Estimated by a model fitted to DFT

Te on O's site next to interstitial Na in monoclinic HfO2 [P21/c] was studied in ML-HSE06, where its binding energy of the complex (isolated defects minus complex) for neutral pair from neutral constituents equals 0.48 eV.